Compound  Symmetry  Theory  Dielectric loss factor ε″ at 633 nm wavelength
Ga8NiRh6V  C2/m, #12  ML-r2SCAN  19.3
AcGePt3  I4mm, #107  ML-r2SCAN  18.4